{"formula": "YPt2InGe", "sg": "P2_1/c", "xc": "ML-r2SCAN", "interband ε2 (1.25 eV)": 22.7}
{"formula": "URu3B2", "sg": "P6/mmm", "xc": "ML-r2SCAN", "interband ε2 (1.25 eV)": 36.2}